Wherever a method is named below, the value is a machine-learned estimate of what it would give, not a calculation or measurement. Some random noise has been added.

ML-estimated r²SCAN+rVV10 relaxed interfacial work of separation for Nb (110) on Mo2C (111) with hydrogen at a coverage of 0.62 ML where the two meet (remark: this method has passed no lab check, and failed one on pairs that react): 3.3 J m⁻².
Turning to an overlayer of Au (001) on bixbyite-structured In2O3 (110) with an amount of boron equivalent to 0.22 ML at the buried interface (remark: this method failed a lab check: a work of adhesion's change between two substrates), the ML-estimated r²SCAN+rVV10 film-substrate work of separation (including relaxation, with the impurity remaining on the surface where it is more stable) amounts to 0.77 J m⁻².
In ML-estimated r²SCAN+rVV10, the impurity-modified work of separation associated with an overlayer of Al (001) on MgB2 (10-11) with an amount of chlorine equivalent to 1.12 ML at the buried interface (remark: this method has passed no lab check, and failed one on pairs that react) is about 2.27 J m⁻².
ML-estimated r2SCAN meta-GGA puts the interfacial work of separation for an interface holding zirconium at a coverage of 0.38 ML between Ni (001) and MgO (001) (remark: not checked against measurements) at 1.1 J m⁻².
What does ML-estimated r²SCAN+rVV10 give for the interfacial work of separation of Au (001) bonded to Sc2O3 (110) with nitrogen at 3/4 monolayer coverage in between (remark: this method failed a lab check: a work of adhesion's change between two substrates)? about 0.3 J m⁻².
